Cr<sub>3</sub>O<sub>24</sub>Ta<sub>8</sub> (space group #10)
functional: ML-r2SCAN+U
bulk modulus: 216 GPa